Estimates from a network trained on simulations for materials that may not exist (not simulated directly)

Within ML-r2SCAN+rVV10, Cu3Au-type VIr3(110) on top of trigonal Ag2BaS2(0001) (remark: this method failed a lab check) is found to have a work of separation W_sep of 2.20 J m-2.

Within ML-r2SCAN+rVV10, F-43m GaAs(110) on R-3m PdCoO2(0001) (remark: this method failed a lab check) is found to have a work of separation W_sep of 3.14 J m-2.

3C-Ag(110) on top of tetragonal ZrSiSe(001) was studied in ML-r2SCAN+rVV10 (remark: this method failed a lab check), where its work of separation W_sep equals 0.94 J m-2.

monoclinic Ga4GeO8(001) on top of cubic ScPd3(100), lattice match 2 was studied in ML-r2SCAN+rVV10 (remark: this method failed a lab check), where its work of separation W_sep equals 2.43 J m-2.